## orthorhombic Zr6SnSi2 (Immm, No. 71)
ML-r2SCAN results
plasma frequency: 2.2 eV